ML estimates for possibly hypothetical materials (not calculations):

orthorhombic ordered Hg0.75Cd0.25S (Pmn21, no. 31), interstitial H atom
functional: ML-DD-RSH-CAM
remark: further charges may be stable
(+/0) CTL above the VBM: 1.12 eV

triclinic Ag2VO2(AsO4) (P-1, no. 2), interstitial H atom
functional: ML-r²SCAN with HSE06 band edges
remark: further charges may be stable
(+/0) CTL above the VBM: 1.93 eV

trigonal Na14Cd2Se9 (P-3, no. 147), Cd self-interstitial
functional: ML-r²SCAN with HSE06 band edges
remark: further charges may be stable
(+/0) CTL above the VBM: 2.04 eV

Sb4Ge3O12 (Pbcn), Ge on Sb's site
functional: ML-r²SCAN with HSE06 band edges
remark: further charges may be stable
(+/0) CTL above the VBM: 1.50 eV

C16H15FN2O4 (P-1), F vacancy
functional: ML-r²SCAN with HSE06 band edges
remark: further charges may be stable
(+/0) CTL above the VBM: 0.73 eV

LiGeBO4 (I-4), Sb on Ge's site
functional: ML-hybrid DFT (HSE06)
remark: further charges may be stable
(+/0) CTL above the VBM: 4.14 eV

monoclinic Al2Si3N6 (Cm, no. 8), N-on-Al antisite
functional: ML-hybrid DFT (HSE06)
remark: further charges may be stable
(+/0) CTL above the VBM: 1.69 eV

cubic Lu2Ge2O7 (Fd-3m, no. 227), missing O atom
functional: ML-r²SCAN with HSE06 band edges
remark: further charges may be stable
(+/0) CTL above the VBM: 3.50 eV

Zn2AlTe2N (Cmc21), N on Te's site
functional: ML-r²SCAN with HSE06 band edges
remark: further charges may be stable
(+/0) CTL above the VBM: 0.01 eV

cubic NbRuSb (F-43m, no. 216), Te replacing Sb
functional: ML-hybrid DFT (HSE06)
remark: further charges may be stable
(+/0) CTL above the VBM: 1.00 eV

orthorhombic Ca2BiVO6 (Cmc21, no. 36), Pb replacing Bi
functional: ML-hybrid DFT (HSE06)
remark: further charges may be stable
(+/0) CTL above the VBM: 0.97 eV

tetragonal Sr2HCl2F (P4/nmm, no. 129), missing Sr atom
functional: ML-r²SCAN with HSE06 band edges
remark: further charges may be stable
(+/0) CTL above the VBM: 1.16 eV

monoclinic Mg5CdS6 (C2/m, no. 12), Gd replacing Cd
functional: ML-r²SCAN with HSE06 band edges
remark: further charges may be stable; 4f levels left out
(+/0) CTL above the VBM: 3.05 eV

orthorhombic Ga5P3Se3 (Pmm2, no. 25), Si replacing Ga
functional: ML-DD-RSH-CAM
remark: further charges may be stable
(+/0) CTL above the VBM: 1.68 eV

monoclinic NaGdMgWO6 (P21, no. 4), interstitial H atom
functional: ML-DD-RSH-CAM
remark: further charges may be stable
(+/0) CTL above the VBM: 4.86 eV

Sr2SnGeAs4 (I-4), Sn on Sr's site
functional: ML-r²SCAN+rVV10 with HSE06 band edges
remark: further charges may be stable
(+/0) CTL above the VBM: 0.03 eV

tetragonal ordered Ga0.5Al0.5Sb (P-4m2, no. 115), Sn replacing Ga
functional: ML-r²SCAN+rVV10 with HSE06 band edges
remark: further charges may be stable
(+/0) CTL above the VBM: 1.07 eV

monoclinic Lu2Si2O7 (C2/m, no. 12), N replacing O
functional: ML-r²SCAN with HSE06 band edges
remark: further charges may be stable
(+/0) CTL above the VBM: 1.42 eV

Ca8TaP3N12 (P21/m), interstitial Ta
functional: ML-r²SCAN with HSE06 band edges
remark: further charges may be stable
(+/0) CTL above the VBM: 2.46 eV

monoclinic ordered Cd0.5Zn0.5Se (Cm, no. 8), Cr replacing Zn
functional: ML-hybrid DFT (HSE06)
remark: further charges may be stable
(+/0) CTL above the VBM: 0.42 eV

Ag3NSeO3 (R3c), Sr on Ag's site
functional: ML-r²SCAN with HSE06 band edges
remark: further charges may be stable
(+/0) CTL above the VBM: 1.76 eV

cubic InP (F-43m, no. 216), Sn replacing In
functional: ML-DD-RSH-CAM
remark: further charges may be stable
(+/0) CTL above the VBM: 1.49 eV

beta-Hf2O(PO4)2, Hf-on-O antisite
functional: ML-hybrid DFT (HSE06)
remark: further charges may be stable
(+/0) CTL above the VBM: 4.67 eV

tetragonal ordered PbZr0.5Ti0.5O3 (P4mm, no. 99), H replacing O
functional: ML-r²SCAN with HSE06 band edges
remark: further charges may be stable
(+/0) CTL above the VBM: 2.86 eV